# Estimates from a network trained on simulations for possibly hypothetical materials (not first-principles results)

We ran ML-r2SCAN meta-GGA on Er<sub>3</sub>NiGaS<sub>7</sub> [P6<sub>3</sub>, #173] and found that its universal anisotropy factor A<sub>U</sub> is 0.088.